Machine-learning estimates, not calculations

I4/mmm ZrAl3(001) on Cmcm YGe(001) by ML-estimated r²SCAN+rVV10 -> work of separation 1.9 J/m²
Pm-3m YAg(110) on Pm-3n V3Sb(110) by ML-estimated r²SCAN+rVV10 -> work of separation 3.3 J/m²
Fm-3m YSe(100) on R-3m NaRhO2(0001) by ML-estimated r²SCAN+rVV10 (remark: this method failed a lab check: work of separation) -> work of separation 0.4 J/m²
cubic ScPdSb(110) grown on cubic C(111) by ML-estimated r²SCAN+rVV10 -> work of separation 3.6 J/m²
Au(111) on TiB(101) (FeB structure) by ML-estimated r²SCAN+rVV10 (remark: this method has passed no lab check, and failed one on pairs that react) -> work of separation 2.9 J/m²
tetragonal V<sub>5</sub>Si<sub>3</sub>(100) grown on tetragonal Zr<sub>2</sub>Ni(211) by ML-estimated r²SCAN+rVV10 -> work of separation 4.2 J/m²
cubic ThRh<sub>3</sub>(100) grown on cubic LuPd(110) by ML-estimated r²SCAN+rVV10 -> work of separation 4.3 J/m²
tetragonal HfH<sub>2</sub>(112) grown on cubic NbN(100) by ML-estimated r²SCAN+rVV10 -> work of separation 2.6 J/m²
cubic NbIr<sub>3</sub>(111) grown on cubic HfMo<sub>2</sub>(111) by ML-estimated r²SCAN+rVV10 -> work of separation 5.9 J/m²
tetragonal Sn(100) grown on tetragonal AlGaAs<sub>2</sub>(112) [zincblende (110)] by ML-estimated r²SCAN+rVV10 (remark: this method failed a lab check: work of separation) -> work of separation 0.8 J/m²
orthorhombic ZrPtGe(001) grown on rhombohedral NaYS<sub>2</sub>(10-11) by ML-estimated r²SCAN+rVV10 (remark: this method failed a lab check: work of separation) -> work of separation 1.4 J/m²
tetragonal Mo<sub>2</sub>N(001) grown on cubic SiGe(110) by ML-estimated r²SCAN+rVV10 (remark: this method failed a lab check: work of separation) -> work of separation 2.5 J/m²
orthorhombic V<sub>6</sub>Si<sub>5</sub>(010) grown on tetragonal CuBSe<sub>2</sub>(110) by ML-estimated r²SCAN+rVV10 (remark: this method failed a lab check: work of separation) -> work of separation 1.5 J/m²
orthorhombic Cu<sub>3</sub>Sn(001) grown on rhombohedral Ni<sub>3</sub>S<sub>2</sub>(01-12) by ML-estimated r²SCAN+rVV10 -> work of separation 1.9 J/m²
Pm-3m HoTl(100) on P63/mmc Mg(0001) by ML-estimated r²SCAN+rVV10 -> work of separation 1.7 J/m²
tetragonal AlInAs<sub>2</sub>(001) [zincblende (100)] grown on tetragonal ZnAl<sub>2</sub>Te<sub>4</sub>(100) by ML-estimated r²SCAN+rVV10 -> work of separation 0.4 J/m²